Estimated by a model fitted to DFT

low quartz (O2Si), copper interstitial adjacent to an arsenic-on-oxygen substitution by ML-predicted HSE06 -> pairing energy (energy cost of separating the pair) for As_O^1- + Cu_i^1+ -> (As_O-Cu_i)^0 2.18 eV
cubic BAs [F-43m], vacancy of B next to interstitial vanadium (V, which isn't a vacancy) by estimated HSE06 -> pairing energy (energy cost of separating the pair) for neutral defects 2.88 eV
InP, antisite phosphorus on the indium sublattice adjacent to a gallium-on-indium substitution by ML-predicted HSE06 -> pairing energy (energy cost of separating the pair) for EF at midgap 0.01 eV
4H-CSi, iron interstitial adjacent to a phosphorus-on-carbon substitution by ML-HSE06 -> pairing energy (energy cost of separating the pair) for P_C^1+ + Fe_i^0 -> (P_C-Fe_i)^1+ 0.13 eV
sinoite (N2OSi2), cadmium-on-silicon substitution adjacent to an aluminum-on-silicon substitution by surrogate HSE06 -> pairing energy (energy cost of separating the pair) for Al_Si^0 + Cd_Si^0 -> (Al_Si-Cd_Si)^0 0.71 eV
AlN, magnesium-on-aluminum substitution adjacent to an arsenic-on-nitrogen substitution by ML-estimated HSE06 -> pairing energy (energy cost of separating the pair) for As_N^0 + Mg_Al^1- -> (As_N-Mg_Al)^1- -0.12 eV
rutile TiO2 [P42/mnm], Ba on Ti's site next to Be on Ti's site by ML-HSE06 -> pairing energy (energy cost of separating the pair) for neutral defects 1.79 eV
2H-S2W [P63/mmc, No. 194], selenium-on-sulfur substitution adjacent to a nitrogen-on-sulfur substitution by estimated HSE06 -> pairing energy (energy cost of separating the pair) for EF at midgap 0.04 eV
HfO2 [Pca21, No. 29], sulfur-on-oxygen substitution adjacent to a carbon-on-hafnium substitution by surrogate HSE06 -> pairing energy (energy cost of separating the pair) for neutral defects 2.56 eV
alpha-quartz GeO2, lithium-on-germanium substitution adjacent to a carbon-on-oxygen substitution by surrogate HSE06 -> pairing energy (energy cost of separating the pair) for C_O^0 + Li_Ge^2- -> (C_O-Li_Ge)^2- 2.01 eV
CaF2 [Fm-3m, No. 225], beryllium interstitial adjacent to an oxygen-on-fluorine substitution by ML-estimated HSE06 -> pairing energy (energy cost of separating the pair) for EF at the CBM 0.26 eV
cuprite (Cu2O), titanium-on-copper substitution adjacent to an indium-on-copper substitution by ML-estimated HSE06 -> pairing energy (energy cost of separating the pair) for EF at the VBM -0.4 eV
hexagonal La2O3, silicon-on-lanthanum substitution adjacent to a carbon-on-oxygen substitution by surrogate HSE06 -> pairing energy (energy cost of separating the pair) for C_O^2+ + Si_La^1+ -> (C_O-Si_La)^3+ 1.89 eV
diamond-cubic Ge [Fd-3m], interstitial Ni next to interstitial O by ML-estimated HSE06 -> pairing energy (energy cost of separating the pair) for Ni_i^0 + O_i^0 -> (Ni_i-O_i)^0 0.37 eV
MgO, zirconium-on-magnesium substitution adjacent to a sodium-on-magnesium substitution by estimated HSE06 -> pairing energy (energy cost of separating the pair) for Na_Mg^1- + Zr_Mg^1+ -> (Na_Mg-Zr_Mg)^0 0.5 eV
diamond cubic Si [Fd-3m], Mg on Si's site next to P on Si's site by surrogate HSE06 -> pairing energy (energy cost of separating the pair) for Mg_Si^1- + P_Si^1+ -> (Mg_Si-P_Si)^0 1.22 eV
GaInO4Zn [P2/m, No. 10], hydrogen interstitial adjacent to a lutetium-on-indium substitution, an ordered alloy by surrogate HSE06 -> pairing energy (energy cost of separating the pair) for EF at the VBM 0.14 eV
wurtzite ZnO [P63mc], Br on O's site next to Cu on Zn's site by ML-HSE06 -> pairing energy (energy cost of separating the pair) for Br_O^1+ + Cu_Zn^0 -> (Br_O-Cu_Zn)^1+ 0.37 eV
tetragonal rutile O2Sn, zinc-on-tin substitution adjacent to a phosphorus-on-oxygen substitution by estimated HSE06 -> pairing energy (energy cost of separating the pair) for P_O^0 + Zn_Sn^2- -> (P_O-Zn_Sn)^2- 0.91 eV
zircon (O4SiZr), boron-on-silicon substitution adjacent to an arsenic-on-silicon substitution by estimated HSE06 -> pairing energy (energy cost of separating the pair) for As_Si^1+ + B_Si^1+ -> (As_Si-B_Si)^2+ -0.16 eV
C [Fd-3m, No. 227], substitutional rhenium dopant adjacent to a substitutional rhenium dopant by estimated HSE06 -> pairing energy (energy cost of separating the pair) for neutral defects 3.84 eV
rhombohedral perovskite AlLaO3, scandium-on-lanthanum substitution adjacent to a magnesium-on-lanthanum substitution by ML-predicted HSE06 -> pairing energy (energy cost of separating the pair) for Mg_La^1- + Sc_La^0 -> (Mg_La-Sc_La)^1- 0.09 eV
2H-MoS2 [P63/mmc], F on S's site next to Mg on Mo's site by ML-HSE06 -> pairing energy (energy cost of separating the pair) for EF at the VBM 1.59 eV
monoclinic ZrO2 [P21/c], Ca on Zr's site next to Li on Zr's site by surrogate HSE06 -> pairing energy (energy cost of separating the pair) for Ca_Zr^0 + Li_Zr^1- -> (Ca_Zr-Li_Zr)^1- 1.26 eV
GaN, sodium-on-gallium substitution adjacent to an aluminum-on-gallium substitution by estimated HSE06 -> pairing energy (energy cost of separating the pair) for Al_Ga^0 + Na_Ga^1- -> (Al_Ga-Na_Ga)^1- 0.09 eV
AsGa, zirconium-on-gallium substitution adjacent to a phosphorus-on-gallium substitution by ML-estimated HSE06 -> pairing energy (energy cost of separating the pair) for P_Ga^0 + Zr_Ga^1+ -> (P_Ga-Zr_Ga)^1+ 0.35 eV
β-Ga2O3 [C2/m, No. 12], lithium interstitial adjacent to a zirconium-on-gallium substitution by ML-HSE06 -> pairing energy (energy cost of separating the pair) for Zr_Ga^1+ + Li_i^1+ -> (Zr_Ga-Li_i)^2+ -0.39 eV
bixbyite In2O3 [Ia-3], interstitial Fe next to interstitial H by surrogate HSE06 -> pairing energy (energy cost of separating the pair) for Fe_i^1+ + H_i^1+ -> (Fe_i-H_i)^2+ -0.26 eV
HfZrO4 [Pc], Al on Hf's site next to Sr on Hf's site, an ordered alloy by surrogate HSE06 -> pairing energy (energy cost of separating the pair) for Al_Hf^1- + Sr_Hf^0 -> (Al_Hf-Sr_Hf)^1- 1.43 eV
θ-Al2O3, nickel interstitial adjacent to a lutetium-on-aluminum substitution by estimated HSE06 -> pairing energy (energy cost of separating the pair) for neutral defects 0.33 eV
GaSb, strontium-on-gallium substitution adjacent to a magnesium-on-gallium substitution by ML-estimated HSE06 -> pairing energy (energy cost of separating the pair) for Mg_Ga^1- + Sr_Ga^1- -> (Mg_Ga-Sr_Ga)^2- -0.22 eV
2H-Se2W, chlorine-on-selenium substitution adjacent to a calcium-on-tungsten substitution by ML-HSE06 -> pairing energy (energy cost of separating the pair) for Ca_W^2- + Cl_Se^1+ -> (Ca_W-Cl_Se)^1- 1.67 eV